Estimates for ideal, clean interfaces

We ran estimated r2SCAN+rVV10 on TaRu(110)/BaMoO4(101) (remark: this method failed a lab check: work of separation) and found that its work of separation is 1.35 J/m².
We ran estimated r2SCAN+rVV10 on KBrO3(11-20)/NdS2(100) and found that its work of separation is 0.76 J/m².
When AlB2(10-11)/MoB(001) is calculated with estimated r2SCAN+rVV10, the work of separation is 2.97 J/m².
When TiS3(001)/As2Se3(010) is calculated with estimated r2SCAN+rVV10, the work of separation is 0.27 J/m².
When YB6(110)/CaAg(001) is calculated with estimated r2SCAN+rVV10, the work of separation is 2.73 J/m².
We ran estimated r2SCAN+rVV10 on I4/mmm In(101) on Pm-3m MgPd(110) and found that its work of separation is 1.83 J/m².
When CoGe2(110)/Cr3Si(111) is calculated with estimated r2SCAN+rVV10, the work of separation is 4.68 J/m².
We ran estimated r2SCAN+rVV10 on As(0001)/MgSiN2(100) (remark: this method failed a lab check: work of separation) and found that its work of separation is 0.73 J/m².
When NdCd(111)/ZrIr3(111) is calculated with estimated r2SCAN+rVV10, the work of separation is 3.69 J/m².
When Mg(0001) in contact with WO3(−101) is calculated with estimated r2SCAN+rVV10 (remark: this method failed a lab check: a work of adhesion's change between two substrates), the work of separation is 1.66 J/m².
We ran estimated r2SCAN+rVV10 on R32 Ni3Se2(10-11) on P63/mmc YCuO2(11-22) (remark: this method failed a lab check: work of separation) and found that its work of separation is 0.85 J/m².
We ran estimated r2SCAN+rVV10 on W5Si3(100)/YNi2(100) and found that its work of separation is 3.3 J/m².
When ScB2(0001)/β-W(111) is calculated with estimated r2SCAN+rVV10, the work of separation is 6.34 J/m².
When Re(10-10)/YB4(100) is calculated with estimated r2SCAN+rVV10, the work of separation is 3.14 J/m².
We ran estimated r2SCAN+rVV10 on cubic CuI(100)/Ba2ZrO4(001) and found that its work of separation is 0.77 J/m².
We ran estimated r2SCAN+rVV10 on Zr9S2(001)/Nb3Al2C(100) and found that its work of separation is 4.11 J/m².
We ran estimated r2SCAN+rVV10 on Ta2GaC(0001)/LuS(100) and found that its work of separation is 2.47 J/m².
When TiGa3(001)/Sc3InN(110) is calculated with estimated r2SCAN+rVV10, the work of separation is 2.14 J/m².
We ran estimated r2SCAN+rVV10 on Na(110) in contact with AlPO4(10−12) (remark: this method failed a lab check: a work of adhesion's change between two substrates) and found that its work of separation is 0.85 J/m².
We ran estimated r2SCAN+rVV10 on Im-3m W(110) on P212121 GeF2(101) (remark: this method failed a lab check: work of separation) and found that its work of separation is 1.26 J/m².
We ran estimated r2SCAN+rVV10 on Fm-3m Co2MnSi(110) on P6/mmm YSi2(10-11) and found that its work of separation is 2.97 J/m².
We ran estimated r2SCAN+rVV10 on P-421m AgYTe2(001) on R-3m NaInS2(10-11) and found that its work of separation is 0.44 J/m².
We ran estimated r2SCAN+rVV10 on TlBr(100)/RbI(100) and found that its work of separation is 0.2 J/m².
We ran estimated r2SCAN+rVV10 on LaZn5(10-10)/SrS(100) (remark: this method failed a lab check: work of separation) and found that its work of separation is 0.95 J/m².
When Cr(110) on MoN(0001) (δ-MoN structure) is calculated with estimated r2SCAN+rVV10 (remark: this method has passed no lab check, and failed one on pairs that react), the work of separation is 4.58 J/m².
We ran estimated r2SCAN+rVV10 on Fe3O4(100)/VTc(100) and found that its work of separation is 4.38 J/m².
We ran estimated r2SCAN+rVV10 on Y(0001) in contact with W2C(101) (remark: this method has passed no lab check, and failed one on pairs that react) and found that its work of separation is 3.81 J/m².
We ran estimated r2SCAN+rVV10 on P63/mmc TaS2(0001) on Fm-3m PbSe(111) (remark: this method failed a lab check: work of separation) and found that its work of separation is 0.47 J/m².
We ran estimated r2SCAN+rVV10 on NbIr(110)/Co2MnSi(110) and found that its work of separation is 4.76 J/m².
When Rb2PtCl6(100)/Sr4As2O(001) is calculated with estimated r2SCAN+rVV10, the work of separation is 0.32 J/m².
When Cu3TaS4(110)/PbTe(110) is calculated with estimated r2SCAN+rVV10, the work of separation is 0.7 J/m².
We ran estimated r2SCAN+rVV10 on Cu2GeTe3(121)/monoclinic MoO2(010) and found that its work of separation is 0.49 J/m².